About these data: all values are estimated by a machine-learned model of the named method and are neither calculated nor measured. Some random noise has been added.

The value we adopt for the surrogate r²SCAN interfacial segregation energy (energy at the preferred interface site, taking the semiconductor interior as zero) of a single S atom replacing Si sitting between the amorphous Ta0.9Nb0.1O2.5 film and the Si(001) surface (remark: an idealized interface; a learned potential made the glass) is -2.46 eV.
We report the surrogate HSE06 total binding energy (fully separated minus clustered, neutral charge states throughout) for the vacancy-centred Si3NV cluster in diamond-cubic Ge (Fd-3m) as 1.20 eV.
Q: What is the surrogate r²SCAN relaxed adhesion energy (work per area to split the interface, minimized over which surface keeps the impurity) for Ru(0001)/NbC(001) with 10.0 atoms of F per square nanometre between film and substrate (remark: not checked against measurements)? A: 1.0 J m⁻².
Entry for P on Se's site next to interstitial Ag in zinc-blende ZnSe (F-43m): surrogate HSE06 binding energy (positive if they attract) (between neutral defects) = 2.4 eV.
For reference, the surrogate HSE06 binding energy (positive if they attract) (between neutral defects) for the Nb_{i}–Mg_{Cu} complex in cuprite Cu2O is 1.8 eV.
As for a vacant site bordered by three Zn and one Sb in substitutional positions in diamond cubic Si (Fd-3m) (remark: all defects neutral), the cumulative binding energy with surrogate HSE06 comes out at about 7.5 eV.
The surrogate r²SCAN+rVV10 result for the relaxed work of adhesion of Bi(0001) in contact with Nb2O5(111) across an interface containing 11.9 atoms/nm² of Zr (remark: this method failed a lab check: a work of adhesion's change between two substrates) is 2.24 J m⁻².
In this work, the binding energy (positive if they attract) (between neutral defects) for the Mg–As complex (Mg_Cu–As_Cu) in Cu2O (Pn-3m, No. 224) at the surrogate HSE06 level is 2.0 eV.
The short answer is that the surrogate r²SCAN energy of segregation (dopant at the optimal interface site minus dopant in the semiconductor) for interstitial Li at the junction of RhO2 and SiGe(001) (remark: an idealized interface) is about -1.62 eV.
